Learned estimates of DFT results for possibly hypothetical materials (not calculations)

According to ML-r²SCAN+rVV10, Y2AsO (Pmmn) has a predicted band gap of 0.00 eV.
At the ML-r²SCAN+rVV10 level, Nb(110) on top of YOF(0001) (remark: this method failed a lab check) shows a work of separation of 0.60 J/m².